Task: estimate the ML-r2SCAN+rVV10 result for C₆H₅N₂AgO₆ (C2).
Answer: bulk modulus 25.6 GPa

Task: estimate the ML-r²SCAN result for Ba2Sr6Ag (Fm-3m).
Answer: bulk modulus 11.6 GPa

Q: What does ML-r2SCAN+U give for CoGaAlO₄ (Imma)?
A: The bulk modulus is 212 GPa.

Task: estimate the ML-r2SCAN+U result for K3FeF8 (P1).
Answer: bulk modulus 23.8 GPa